# Neural-network predictions for known or invented materials (not first-principles results)

ML-r2SCAN meta-GGA run on tetragonal Mn9Fe [P4/mmm, No. 123] finished: ρ_0 × λ = 13 ×10⁻¹⁶ Ω m²